crystal & symmetry & case & theory & remark & result \\
\hline
CaMg3NiF10 & C2 & - & ML-r2SCAN+U & - & Debye temperature from the first moment of the phonon density of states 579 K \\
Ga3AgTe2S3 & P21 & Ga on Te's site & ML-r2SCAN+rVV10 with HSE06 band edges & further charges may be stable & (1-/0) thermodynamic transition level below the conduction band edge 1.07 eV \\
orthorhombic Bi1 I3 O3 Sr3 & Pnma & - & ML-DFT-r2SCAN & - & E_form (SOC) -2.23 eV/atom \\
FrBiCl4 & C2/c & - & ML-r2SCAN+rVV10 & - & predicted smallest direct gap including spin–orbit coupling (SOC) 2.98 eV \\